Estimated by a model fitted to DFT

compound	system	theory	migration barrier [eV]
fluorite-type CaF<sub>2</sub>	interstitial Ta diffusion, +2 charge state	ML-predicted HSE06	2.45
3C-CSi	diffusion of the Na<sub>C</sub>-V<sub>C</sub> complex, +1 charge state	surrogate HSE06	5.49